1. C3H10BeF2O2S (Pna21): ML-r2SCAN+rVV10 shifted to the HSE06 gap refractive index at 589 nm (along c) 1.5
2. Rb2PoF6 (P31c): ML-r2SCAN shifted to the HSE06 gap refractive index at 589 nm (along c) 1.6
3. trigonal rubidium chromium molybdenum oxide (RbCrMo₂O₈) (P-3m1): ML-r2SCAN+U shifted to the HSE06 gap refractive index at 589 nm (along c) 1.9
4. tetragonal FeGe₂O₄ (P4₁22): ML-r2SCAN+U shifted to the HSE06 gap refractive index at 589 nm (along c) 2.3
5. TaNb2H6S6F9 (P63mc): ML-r2SCAN shifted to the HSE06 gap refractive index at 589 nm (along c) 2.0
6. trigonal scandium nickel plutonium oxide (ScNiPuO₆) (P312): ML-r2SCAN+U shifted to the HSE06 gap refractive index at 589 nm (along c) 2.7
7. rhombohedral ordered K₁.₅Li₁.₅As (R-3m): ML-r2SCAN+rVV10 shifted to the HSE06 gap refractive index at 589 nm (along c) 3.0
8. rhombohedral thallium indium bismuth oxide (Tl₈InBi₇O₁₆) (R-3m): ML-r2SCAN+rVV10 shifted to the HSE06 gap refractive index at 589 nm (along c) 2.7
9. rhombohedral rubidium lithium scandium bromide (Rb₂LiScBr₆) (R-3m): ML-r2SCAN+rVV10 shifted to the HSE06 gap refractive index at 589 nm (along c) 1.9
10. rhombohedral Tl₂Sr(SeO₃)₂ (R-3m): ML-r2SCAN shifted to the HSE06 gap refractive index at 589 nm (along c) 2.0
11. monoclinic C₈H₁₀Br₂ (C2/c): ML-r2SCAN+rVV10 shifted to the HSE06 gap refractive index at 589 nm (along c) 1.8
12. orthorhombic barium copper molybdenum oxide (Ba₂CuMoO₆) (Cmc2₁): ML-r2SCAN shifted to the HSE06 gap refractive index at 589 nm (along c) 2.2